# Output of a DFT surrogate for materials that may not exist (not first-principles results)

When GeSb2O5 in Cmc2_1 is calculated with ML-DFT-r2SCAN, the hole mass is 2.2 m_e.
We ran ML-DFT-r2SCAN on Ra2Sb2O7 in P-1 and found that its hole mass is 10 m_e.
We ran ML-DFT-r2SCAN on FeCd2InO6 in R3 and found that its hole mass is 3 m_e.
We ran ML-DFT-r2SCAN on Li3Cr2NpS6 in Pccm and found that its hole mass is 4 m_e.